Estimates from a network trained on simulations for materials that may not exist.

Calculations on a Sr<sub>24</sub>Hf<sub>5</sub>SnO<sub>36</sub>(11-20) slab [P-3, trigonal] with ML-DFT (r2SCAN) yield a VBM depth below vacuum of 4.1 eV.
Calculations on the LaYO<sub>3</sub>–Sr<sub>0.5</sub>Pb<sub>0.5</sub>HfO<sub>3</sub> heterointerface (substrate: BiSc<sub>0.25</sub>In<sub>0.75</sub>O<sub>3</sub>(001)) with an ML model of a dielectric-dependent hybrid + spin-orbit coupling (remark: this method failed a lab check) yield an E<sub>c</sub>(Sr<sub>0.5</sub>Pb<sub>0.5</sub>HfO<sub>3</sub>) - E<sub>c</sub>(LaYO<sub>3</sub>) of -2.0 eV.
Calculations on LaHf<sub>3</sub>Cu<sub>4</sub> [R-3m, rhombohedral] with ML-DFT (r2SCAN) yield a plasma frequency of 3.3 eV.
With ML-DFT (r2SCAN), we obtain for Ti<sub>3</sub>Mg/a-HfO<sub>2</sub> (remark: a learned potential made the glass; this method failed a lab check) an effective work function of the metal on the dielectric of 3.4 eV.
With ML-DFT (r2SCAN), we obtain for the interchange of one Sb atom and one Sc atom in Sc<sub>5</sub>Sb<sub>3</sub>Se [P6<sub>3</sub>/mcm, hexagonal] (charge: 0) a formation energy of a close antisite pair of 4.6 eV.
Calculations on the interface between YSn<sub>3</sub> and InAlP<sub>2</sub>(001) with ML-DFT (r2SCAN) yield an interfacial energy of -0.1 J/m^2.
With ML-r2SCAN+rVV10, we obtain for 2L-NaTaF<sub>6</sub> (remark: this method failed a lab check) a work of separation of 0.28 J/m^2.
With ML-r2SCAN+rVV10 with HSE06 band edges, we obtain for Cr(110) on Ca-ended CaZrO3(010) (orthorhombic perovskite structure) an electron Schottky barrier of 1.3 eV.